Estimates, from a fitted model

Panel (b): Na0.99Ga0.9Ni0.1O2 (space group R-3m), room-temperature ML-estimated lattice parameter a 0.3580 nm.
AgCuHgS4Si [I-4] / ML-estimated in-plane lattice constant / 6.084 Å